Predictions of a model fitted to DFT for possibly hypothetical materials:

| crystal | method | remark | unrelaxed work of separation [J/m²] |
|---|---|---|---|
| RuTl on amorphous HfO2 | ML-DFT (r2SCAN) | a learned potential made the glass | 0.31 |
| crystalline PdZn gate on amorphous Al2O3, with 7 interfacial O atoms per nm² | ML-DFT (r2SCAN) | a learned potential made the glass | 2.95 |